Q: What does ML-r2SCAN give for a-HfO2 with a largely disordered Lu3Pd metal gate (remark: a learned potential made the glass)?
A: The unrelaxed W_sep is 4.41 J/m².

Task: estimate the ML-r2SCAN result for a-ZrO2 with a largely disordered RuTa metal gate (remark: a learned potential made the glass).
Answer: unrelaxed W_sep 3.92 J/m²

Q: What does ML-r2SCAN give for a-HfO2 with a crystalline W3Al metal gate, interfacial oxygen 2 nm⁻² (remark: a learned potential made the glass)?
A: The unrelaxed W_sep is 3.11 J/m².

Task: estimate the ML-r2SCAN result for a-Al2O3 with a largely disordered LuZr metal gate (remark: a learned potential made the glass).
Answer: unrelaxed W_sep 4.60 J/m²

Task: estimate the ML-r2SCAN result for a-HfSiO4 with a ReTi metal gate (remark: a learned potential made the glass).
Answer: unrelaxed W_sep 2.62 J/m²

Task: estimate the ML-r2SCAN result for Au3Pt on amorphous ZrO2 (remark: a learned potential made the glass).
Answer: unrelaxed W_sep 0.69 J/m²

Task: estimate the ML-r2SCAN result for Ti3Fe on amorphous SiO2 (remark: a learned potential made the glass).
Answer: unrelaxed W_sep 3.04 J/m²

Task: estimate the ML-r2SCAN result for W3Al on amorphous SiO2 (remark: a learned potential made the glass).
Answer: unrelaxed W_sep 1.24 J/m²

Task: estimate the ML-r2SCAN result for a-HfSiO4 with a crystalline WZr metal gate (remark: a learned potential made the glass).
Answer: unrelaxed W_sep 2.81 J/m²

Q: What does ML-r2SCAN give for a-ZrO2 with a Co3Os metal gate (remark: a learned potential made the glass)?
A: The unrelaxed W_sep is 2.16 J/m².

Q: What does ML-r2SCAN give for a-HfSiO4 with a PtV metal gate (remark: a learned potential made the glass)?
A: The unrelaxed W_sep is 1.56 J/m².

Task: estimate the ML-r2SCAN result for Nb3Ni on amorphous SiO2 (remark: a learned potential made the glass).
Answer: unrelaxed W_sep 1.88 J/m²

Q: What does ML-r2SCAN give for largely disordered Lu3Pd on amorphous SiO2 (remark: a learned potential made the glass)?
A: The unrelaxed W_sep is 3.75 J/m².

Q: What does ML-r2SCAN give for a-ZrO2 with a crystalline OsRu metal gate (remark: a learned potential made the glass)?
A: The unrelaxed W_sep is 1.75 J/m².

Task: estimate the ML-r2SCAN result for a-HfO2 with an Ir3N metal gate (remark: a learned potential made the glass).
Answer: unrelaxed W_sep 1.93 J/m²

Task: estimate the ML-r2SCAN result for Ni3Cd on amorphous HfO2 (remark: a learned potential made the glass).
Answer: unrelaxed W_sep 1.07 J/m²

Task: estimate the ML-r2SCAN result for crystalline HfNb on amorphous HfSiO4 (remark: a learned potential made the glass).
Answer: unrelaxed W_sep 2.85 J/m²

Task: estimate the ML-r2SCAN result for a-Al2O3 with a largely disordered Lu3Pd metal gate, interfacial oxygen 4.5 nm⁻² (remark: a learned potential made the glass).
Answer: unrelaxed W_sep 4.02 J/m²

Task: estimate the ML-r2SCAN result for a-HfSiO4 with a crystalline Ti3TaN4 metal gate, interfacial oxygen 2 nm⁻² (remark: a learned potential made the glass).
Answer: unrelaxed W_sep 2.04 J/m²

Task: estimate the ML-r2SCAN result for a-Al2O3 with a Cr3W metal gate (remark: a learned potential made the glass).
Answer: unrelaxed W_sep 2.58 J/m²

Task: estimate the ML-r2SCAN result for a-HfSiO4 with a crystalline Ta3HfN4 metal gate, interfacial oxygen 2 nm⁻² (remark: a learned potential made the glass).
Answer: unrelaxed W_sep 1.22 J/m²

Q: What does ML-r2SCAN give for a-SiO2 with an AuLu metal gate (remark: a learned potential made the glass)?
A: The unrelaxed W_sep is 1.86 J/m².

Task: estimate the ML-r2SCAN result for a-Al2O3 with a MoBi metal gate (remark: a learned potential made the glass).
Answer: unrelaxed W_sep 0.19 J/m²

Q: What does ML-r2SCAN give for a-Al2O3 with a crystalline Nb3AlN4 metal gate, interfacial oxygen 7 nm⁻² (remark: a learned potential made the glass)?
A: The unrelaxed W_sep is 4.12 J/m².

Q: What does ML-r2SCAN give for a-ZrO2 with a crystalline Al3W metal gate, interfacial oxygen 4.5 nm⁻² (remark: a learned potential made the glass)?
A: The unrelaxed W_sep is 2.84 J/m².

Q: What does ML-r2SCAN give for Be3La on amorphous ZrO2 with 2 O/nm² between them (remark: a learned potential made the glass)?
A: The unrelaxed W_sep is 3.59 J/m².

Q: What does ML-r2SCAN give for Fe on amorphous ZrO2 (remark: a learned potential made the glass)?
A: The unrelaxed W_sep is 2.35 J/m².

Task: estimate the ML-r2SCAN result for a-HfO2 with a ScLa metal gate (remark: a learned potential made the glass).
Answer: unrelaxed W_sep 3.55 J/m²

Q: What does ML-r2SCAN give for crystalline CdW on amorphous HfO2 with 2 O/nm² between them (remark: a learned potential made the glass)?
A: The unrelaxed W_sep is 2.42 J/m².

Q: What does ML-r2SCAN give for a-HfO2 with a LuZr metal gate (remark: a learned potential made the glass)?
A: The unrelaxed W_sep is 3.90 J/m².

Task: estimate the ML-r2SCAN result for a-SiO2 with a CrIr metal gate (remark: a learned potential made the glass).
Answer: unrelaxed W_sep 1.14 J/m²

Task: estimate the ML-r2SCAN result for a-ZrO2 with an Ag3Y metal gate, interfacial oxygen 7 nm⁻² (remark: a learned potential made the glass).
Answer: unrelaxed W_sep 4.09 J/m²